compound & space group & case & theory & remark & result \\
\hline
hexagonal HoSnCd (20$\bar{2}$1) & P$\bar{6}$2m, #189 & - & ML-r2SCAN & - & surface formation energy 0.84 J/m^2 \\
Pbcn Mo2C(010) on P21/m TiS3(001) & - & - & ML-r²SCAN+rVV10 with HSE06 band edges & this method failed a lab check & n-SBH 0.15 eV \\
orthorhombic ZrGe$_{2}$(010)/PuBr3-type DyCl$_{3}$(001) interface & - & - & ML-r²SCAN+rVV10 & this method failed a lab check & interface separation energy 0.67 J/m^2 \\
Al$_{0.48}$Si$_{0.47}$Y$_{0.05}$O$_{1.73}$ glass & - & - & an ML model of a learned potential & - & mass density 2.63 g/cm^3 \\
Al$_{0.82}$Si$_{0.11}$Sr$_{0.07}$O$_{x}$ glass & - & - & ML-r2SCAN & a learned potential made the glass & static dielectric constant 8.3 \\
Hf$_{2}$Ga$_{3}$/AlAs(001) interface & - & - & ML-r2SCAN & - & interface energy per unit area 0.84 J/m^2 \\
orthorhombic Al$_{5}$Sb$_{3}$Te$_{3}$ & Pmm2, #25 & - & ML-HSEsol & - & static relative permittivity 10.1 \\
interface of In$_{0.625}$Al$_{0.375}$As$_{0.5625}$Sb$_{0.4375}$ with In$_{0.5}$Ga$_{0.5}$P$_{0.3125}$Sb$_{0.6875}$ on InAs(001) & - & - & ML-HSE06 + SOC & this method failed a lab check & CBO (In$_{0.5}$Ga$_{0.5}$P$_{0.3125}$Sb$_{0.6875}$ relative to In$_{0.625}$Al$_{0.375}$As$_{0.5625}$Sb$_{0.4375}$) -0.07 eV \\
La$_{0.51}$Hf$_{0.49}$O$_{1.75}$ glass & - & - & ML-r²SCAN+rVV10 & a learned potential made the glass & mass density 7.67 g/cm^3 \\
rhombohedral Sc$_{2}$Zr$_{5}$O$_{13}$ (0001) & R3, #146 & - & ML-r2SCAN & - & surface formation energy 1.08 J/m^2 \\
tetragonal Sm$_{2}$O$_{2}$Te(101)/tetragonal CuInS$_{2}$(103) interface & - & - & ML-r²SCAN+rVV10 & this method failed a lab check & interface separation energy 0.99 J/m^2 \\
amorphous Sr0.5Nb0.5O1.27N0.32 on 4H-SiC & - & - & ML-r²SCAN with hybrid band edges & a learned potential made the glass; this method failed a lab check & conduction band offset (Sr$_{0.5}$Nb$_{0.5}$O$_{1.27}$N$_{0.32}$ relative to 4H-SiC) -0.26 eV \\
GeV & Cmmm & (111) surface & ML-PBEsol & - & surface formation energy 1.53 J/m^2 \\
interface of In$_{x}$Ga$_{1-x}$As (x = 0.1875) with In$_{0.1875}$Al$_{0.8125}$As$_{0.9375}$Sb$_{0.0625}$ on AlP$_{0.6875}$Sb$_{0.3125}$(001) & - & - & ML-HSE06 + SOC & this method failed a lab check & CBO (In$_{0.1875}$Al$_{0.8125}$As$_{0.9375}$Sb$_{0.0625}$ relative to In$_{0.1875}$Ga$_{0.8125}$As) 0.40 eV \\
RhMo on amorphous HfO2 with 2 O/nm² between them & - & - & ML-r2SCAN & a learned potential made the glass; this method failed a lab check & effective workfunction Φ$_{eff}$ 4.42 eV \\
amorphous Ga7Ta6Se87 & - & - & ML-r²SCAN+D3 & a learned potential made the glass & formation energy per atom (ΔE$_{f}$) -0.14 eV/atom \\
monoclinic Ag$_{3}$TcF$_{7}$ & Cm, #8 & - & ML-r2SCAN & - & hole effective mass 9.3 m_e \\
amorphous Ti69La24S7 oxide & - & - & an ML model of a learned potential & - & mass density 4.85 g/cm^3 \\
tetragonal ordered BeTe$_{0.5}$S$_{0.5}$ & I$\bar{4}$2d, #122 & substitutional vanadium on the Be site & ML-HSE06 & further charges may be stable & ε(+/0) − E$_{v}$ 0.96 eV \\
orthorhombic Cr$_{3}$C$_{2}$(100)/tetragonal BaTiO$_{3}$(100) interface, lattice match 2 & - & - & ML-r²SCAN+rVV10 & this method failed a lab check & interface separation energy 2.92 J/m^2 \\
CaNiBi & Pmma & - & ML-HSE06 & - & estimated bandgap energy 0.00 eV \\
trigonal LaInSeO$_{6}$ (0001) & P312, #149 & from the bulk band edges & ML-r2SCAN & - & ionisation energy 4.91 eV \\
Sb$_{0.37}$S$_{0.37}$Ge$_{0.26}$ glass & - & - & ML-r²SCAN+rVV10 & a learned potential made the glass & formation energy per atom (E$_{form}$) -0.06 eV/atom \\
interface of In$_{0.6875}$Al$_{0.3125}$As$_{0.3125}$P$_{0.6875}$ with Hg$_{0.4375}$Zn$_{0.5625}$Se$_{0.125}$Te$_{0.875}$ on InP(110) & - & - & ML-HSE06 + SOC & this method failed a lab check & VBO (In$_{0.6875}$Al$_{0.3125}$As$_{0.3125}$P$_{0.6875}$ relative to Hg$_{0.4375}$Zn$_{0.5625}$Se$_{0.125}$Te$_{0.875}$) -0.80 eV \\
double perovskite Sm$_{2}$CoMnO$_{6}$ (010) & - & from the bulk band edges & ML-HSE06 & 4f levels left out & ionisation energy 6.40 eV \\
orthorhombic MgMoTeO$_{6}$ & P2$_{1}$2$_{1}$2, #18 & point defect Cl$_\text{O}$ & ML-HSE06 & further charges may be stable & ε(+/0) − E$_{v}$ 3.02 eV \\
amorphous Mg56Sc24Pt20 oxide & - & - & ML-r2SCAN & a learned potential made the glass & static dielectric constant 13.9 \\
AuZn on InGaAs2(001) & - & - & ML-r2SCAN & - & interface energy per unit area 0.64 J/m^2 \\
orthorhombic GaGeCo$_{6}$ & Amm2, #38 & - & ML-r2SCAN & - & ħω_p 5.19 eV \\
Sc$_{0.62}$Hf$_{0.38}$O$_{1.69}$ glass & - & - & ML-r²SCAN with HSE06's shift & a learned potential made the glass; this method failed a lab check & estimated Tauc gap 5.43 eV \\
Si$_{0.63}$Al$_{0.37}$O$_{1.81}$ glass & - & - & an ML model of a learned potential & - & mass density 2.36 g/cm^3 \\
tetragonal NiRe$_{2}$O$_{6}$ & P4$_{2}$/mnm, #136 & - & ML-HSE06 & - & estimated bandgap energy 0.52 eV \\